Note: every value here is a machine-learned estimate of the named method's result; none was calculated or measured. Some random noise has been added.

For a system consisting of the Au_Si substitutional defect in the first coordination shell of an extra Li atom between lattice sites in Si (Fd-3m), the surrogate HSE06 complex binding energy (sum of the two neutral formation energies minus that of the neutral pair) is 1.29 eV.
For a system consisting of an interface between NiGe (MnP type) and Si(111) containing an extra H atom between lattice sites (remark: an idealized interface), the surrogate r2SCAN energy of segregation (dopant at the optimal interface site minus dopant in the semiconductor) is -0.6 eV.
The surrogate HSE06 data give the interstitial trapping energy for the defect in silicon made by adding one Li atom in an interstitial position to the dopant-decorated vacancy GaV (remark: all defects neutral) as 1.59 eV.
Estimated neutral binding energy (referenced to the two isolated neutral defects, positive if pairing is favoured) for an extra Mo atom between lattice sites and a single P atom replacing Cd in adjacent positions in the zinc-blende CdTe lattice (surrogate HSE06): 3.0 eV.
The neutral-state binding energy for As occupying one Ga site with a vacant Ga site as its nearest neighbour in zinc-blende GaP, according to surrogate HSE06, is about 2.8 eV.
In this work, the interface segregation energy (lowest-energy interface site minus semiconductor bulk site) for the Sc interstitial at the interface between Pd and Si(001) (remark: an idealized interface) at the surrogate r2SCAN level is -2.8 eV.
Using surrogate r2SCAN, we find that the interfacial work of separation (both surfaces relaxed, impurity retained by the one that binds it more strongly) for a film of Sb(0001) on MoO2(010) (tugarinovite structure) with O at a dose of 1.1e15 cm^-2 at the interface (remark: not checked against measurements) is 0.0 J/m2.
The surrogate r2SCAN number for the relaxed adhesion energy (work per area to split the interface, minimized over which surface keeps the impurity) of the interface between Cu(111) and K2NiF4-type Sr2TiO4(001) containing 1.3e15 atoms/cm² of F (remark: not checked against measurements) is 1.30 J/m2.
Based on surrogate HSE06, the neutral complex binding energy for the Cr adatom adjacent to F on the Mo sublattice in monolayer MoTe2 is estimated at 2.4 eV.
This section concerns substitutional Sb on the P site immediately neighbouring Li at a site normally held by Ga in GaP (remark: all defects neutral), whose defect-defect binding energy in surrogate HSE06 is 0.62 eV.
